We used a machine-learned model to estimate what the named method would give for every value below; these are not calculations or measurements. Some random noise has been added.

Our estimated HSE06 estimate of the defect binding energy (pair and separate parts all uncharged, positive means bound) for the nearest-neighbour pair of the Bi_As substitutional defect and Cr substituting for Al in zinc-blende AlAs is 0.2 eV.
The defect-pair binding energy obtained with estimated HSE06 for an extra Co atom between lattice sites immediately neighbouring substitutional As on the Ga site in zinc-blende GaP (remark: all defects neutral) is about 0.96 eV.
The estimated HSE06 prediction for the association energy (energy released on pairing, with all species neutral) of one C atom in place of a host W atom paired with an added Pd atom on top of the layer at nearest-neighbour distance in monolayer WS2 is about 3.5 eV.
According to estimated HSE06, the binding energy (neutral pair relative to its separate neutral parts, positive if bound) for a complex of As occupying one O site and a single O interstitial at nearest-neighbour separation in fluorite CeO2 equals about 1.3 eV.
For the first-neighbour pair formed by Sc at an interstitial site and one Se atom in place of a host O atom in θ-Al2O3, the binding energy (drop in energy from two distant neutral defects to one neutral pair) expected from estimated HSE06 is 0.0 eV.
Estimated HSE06 predicts the binding energy (cost of moving the two defects far apart, all species neutral) for the 1NN complex of an interstitial O atom with a single Ga atom replacing B in BAs (F-43m) to be 0.5 eV.
Applied to a complex of Hf at an interstitial site and C occupying one O site at nearest-neighbour separation in In2O3, estimated HSE06 gives the binding energy (drop in energy from two distant neutral defects to one neutral pair) as about 3.1 eV.
